Machine-learning estimates, not calculations

estimated r2SCAN+rVV10 run on defect chalcopyrite zinc aluminum selenide (100) covered by L12 NbIr₃(100) (remark: this method failed a lab check: work of separation) finished: work of separation (WoS) = 2.4 J/m^2
estimated r2SCAN+rVV10 run on cubic lead titanate (100) covered by pyrite-type copper disulfide (100) (remark: this method failed a lab check: work of separation) finished: work of separation (WoS) = 0.8 J/m^2
estimated r2SCAN+rVV10 run on Fm-3m Al(100) on P63/mmc Ti3Al(0001) finished: work of separation (WoS) = 3.4 J/m^2
estimated r2SCAN+rVV10 run on Fm-3m Ir(111) on P6/mmm ZrB2(10-11) finished: work of separation (WoS) = 4.8 J/m^2
estimated r2SCAN+rVV10 run on α-Ti₃AlC₂(0001) covered by titanium disilicide (010) (Fddd) finished: work of separation (WoS) = 3.8 J/m^2
estimated r2SCAN+rVV10 run on tetragonal AlInP₂(112) [zincblende (110)] covered by rhombohedral KSmS₂(101̄4) finished: work of separation (WoS) = 0.6 J/m^2
estimated r2SCAN+rVV10 run on cubic boron arsenide (111)A covered by cubic nickel monoaluminide (111) (remark: this method failed a lab check: work of separation) finished: work of separation (WoS) = 2.9 J/m^2
estimated r2SCAN+rVV10 run on nickel(111) on a vanadium carbide (001) substrate (remark: this method has passed no lab check, and failed one on pairs that react) finished: interfacial cleavage energy = 3.4 J/m^2
estimated r2SCAN+rVV10 run on 4H silicon carbide (0001)B covered by orthorhombic indium monosulfide (101) finished: work of separation (WoS) = 1.7 J/m^2
estimated r2SCAN+rVV10 run on cubic ScAuSn(110) covered by CrB-type tantalum monoboride (010) (remark: this method failed a lab check: work of separation) finished: work of separation (WoS) = 3.5 J/m^2
estimated r2SCAN+rVV10 run on Cmcm CaTi2O4(010) on Cmc21 WP2(010) finished: work of separation (WoS) = 1.9 J/m^2
estimated r2SCAN+rVV10 run on Cd(0001) on Mo2N(001) (anti-anatase structure) (remark: this method has passed no lab check, and failed one on pairs that react) finished: interfacial cleavage energy = 1.9 J/m^2
estimated r2SCAN+rVV10 run on Fm-3m RbI(100) on I41/amd SrCu2O2(100) finished: work of separation (WoS) = 0.5 J/m^2
estimated r2SCAN+rVV10 run on rhombohedral zinc metagermanate (0001) covered by hexagonal titanium(0001) (remark: this method failed a lab check: work of separation) finished: work of separation (WoS) = 2.5 J/m^2
estimated r2SCAN+rVV10 run on cubic LaMg(111) covered by rhombohedral nickel subsulfide (101̄1) finished: work of separation (WoS) = 2.8 J/m^2
estimated r2SCAN+rVV10 run on orthorhombic iron diphosphide (010) covered by cubic HoTl(100) (remark: this method failed a lab check: work of separation) finished: work of separation (WoS) = 3.1 J/m^2
estimated r2SCAN+rVV10 run on orthorhombic Ti₆Ge₅(011) covered by fcc gold(110) finished: work of separation (WoS) = 3.4 J/m^2
estimated r2SCAN+rVV10 run on fcc lead(111) covered by hexagonal vanadium phosphide (101̄0) finished: work of separation (WoS) = 1.2 J/m^2
estimated r2SCAN+rVV10 run on Im-3m Ta(110) on Pm-3m YbPd(110) finished: work of separation (WoS) = 3.4 J/m^2
estimated r2SCAN+rVV10 run on rhombohedral Ca₂PI(101̄4) covered by CsCl-type NdZn(111) (remark: this method failed a lab check: work of separation) finished: work of separation (WoS) = 1.1 J/m^2
estimated r2SCAN+rVV10 run on monoclinic niobium pentoxide (100) covered by L12 HfIr₃(111) (remark: this method failed a lab check: work of separation) finished: work of separation (WoS) = 2.1 J/m^2
estimated r2SCAN+rVV10 run on tetragonal tin dioxide (100) covered by bcc molybdenum(110) (remark: this method failed a lab check: work of separation) finished: work of separation (WoS) = 3.4 J/m^2
estimated r2SCAN+rVV10 run on L21 Co₂FeAl(100) covered by cubic scandium monoselenide (100) finished: work of separation (WoS) = 2.8 J/m^2
estimated r2SCAN+rVV10 run on orthorhombic V₃B₄(001) covered by cubic YPd₃(111) finished: work of separation (WoS) = 3.4 J/m^2
estimated r2SCAN+rVV10 run on I41/amd YSi2(001) on C2/m TiO(20-1) finished: work of separation (WoS) = 2.3 J/m^2
estimated r2SCAN+rVV10 run on Fm-3m HfN(100) on Im-3m Cs(110) finished: work of separation (WoS) = 0.3 J/m^2
estimated r2SCAN+rVV10 run on tetragonal Cu₂CdSiTe₄(001) covered by rock-salt terbium monotelluride (100) (remark: this method failed a lab check: work of separation) finished: work of separation (WoS) = 0.9 J/m^2
estimated r2SCAN+rVV10 run on Cmcm TiSi2(010) on I4/mmm In(101) finished: work of separation (WoS) = 2 J/m^2
estimated r2SCAN+rVV10 run on orthorhombic thorium diselenide (001) covered by cubic TiRu(110) (remark: this method failed a lab check: work of separation) finished: work of separation (WoS) = 2.2 J/m^2
estimated r2SCAN+rVV10 run on L12 trinickel silicide (111) covered by bcc vanadium(110) finished: work of separation (WoS) = 5.1 J/m^2
estimated r2SCAN+rVV10 run on cubic actinium dihydride (111) covered by β-Ta₂N(101̄0) finished: work of separation (WoS) = 2.4 J/m^2
estimated r2SCAN+rVV10 run on orthorhombic BaSiN₂(010) covered by orthorhombic barium titanate (010) finished: work of separation (WoS) = 0.6 J/m^2